Machine-learning estimates, not calculations

compound & symmetry & case & theory & remark & result \\
\hline
BN & F-43m & Cu on B's site next to Na on B's site & surrogate HSE06 & shallow levels aren't counted & transition level below conduction band (-1/-2) 3.63 eV \\
ordered Hf0.5Zr0.5O2 & Pc, #7 & (Fe_i + N_O) complex, ordered alloy phase & ML-HSE06 & shallow levels aren't counted & transition level below conduction band (+3/+2) 4.14 eV \\
alpha-quartz silicon(IV) oxide & P3_221, #154 & (K_Si + Hf_Si) complex & ML-estimated HSE06 & shallow levels aren't counted & transition level below conduction band (0/-1) 5.94 eV \\
4H-carborundum & - & (N_i + Bi_Si) complex & surrogate HSE06 & shallow levels aren't counted & transition level below conduction band (+1/0) 2.06 eV \\
2H-MoS2 & P63/mmc & B on Mo's site next to Na on Mo's site & surrogate HSE06 & shallow levels aren't counted & transition level below conduction band (-1/-2) 0.73 eV \\
α-tin(II) oxide & P4/nmm, #129 & (V_Sn + I_O) complex & ML-HSE06 & shallow levels aren't counted & transition level below conduction band (0/-1) 0.29 eV \\
corundum (aluminum(III) oxide) & - & (H_i + C_i) complex & ML-estimated HSE06 & shallow levels aren't counted & transition level below conduction band (+3/+2) 6.02 eV \\
anatase titanium(IV) oxide & I4_1/amd, #141 & (P_Ti + Ca_Ti) complex & ML-predicted HSE06 & shallow levels aren't counted & transition level below conduction band (+1/-1) 2.37 eV \\
zircon-type hafnium(IV) silicate & - & (Ta_Hf + B_Hf) complex & estimated HSE06 & shallow levels aren't counted & transition level below conduction band (-4/-5) 0.04 eV \\
α-quartz germanium(IV) oxide & P3_121, #152 & (W_Ge + Si_Ge) complex & estimated HSE06 & shallow levels aren't counted & transition level below conduction band (+2/+1) 2.64 eV \\
Cu2O & Pn-3m & Ti on Cu's site next to interstitial Na & estimated HSE06 & shallow levels aren't counted & transition level below conduction band (+1/0) 0.62 eV \\
beta-gallium sesquioxide & - & (Na_Ga + Li_Ga) complex & ML-predicted HSE06 & shallow levels aren't counted & transition level below conduction band (-3/-4) 1.19 eV \\
indium gallium zinc oxide (InGaZnO4) & P2/m, #10 & (Nb_Zn + Al_Zn) complex, ordered alloy phase & estimated HSE06 & shallow levels aren't counted & transition level below conduction band (+3/+2) 0.67 eV \\